Estimates, from a fitted model

The ML-estimated bandgap of CoCr6Fe4O15 at room temperature is 2.01 eV.